crystal & symmetry & system & method & remark & result \\
\hline
Ba$_{3}$CaO$_{4}$ & Cmmm, #65 & O monovacancy (VO) & ML-r2SCAN with HSE06 band edges & further charges may be stable & transition level above valence band (+1/0) 3.40 eV \\
VO2F & Pmna & (010) surface, from the bulk band edges & ML-DFT (r2SCAN) & - & ionization energy 9.10 eV \\
V$_{2}$WCr & F-43m, #216 & - & ML-DFT (r2SCAN) & - & mean linear thermal expansion at 300 K 7.3 ppm/K \\
amorphous In52W48 oxide & - & - & ML-DFT (r2SCAN) & a learned potential made the glass & static dielectric constant 12.9 \\
Zn$_{5}$InPt$_{2}$As$_{3}$(011) slab & Cc, #9 & - & ML-r2SCAN+rVV10 & - & surface energy 0.90 J/m² \\
Mg2Er on diamond(110) & - & - & ML-r2SCAN with HSE06 band edges & this method failed a lab check; 4f levels left out & electron barrier 4.27 eV \\
Cr$_{12}$Ir$_{2}$Pt$_{5}$Rh$_{5}$ & P1, #1 & - & ML-DFT (r2SCAN) & - & plasma frequency 2.47 eV \\
Ag$_{2}$AuGe & Pmmn, #59 & neutral Ge monovacancy (VGe), Ge-rich & ML-DFT (r2SCAN) & - & formation energy 0.38 eV \\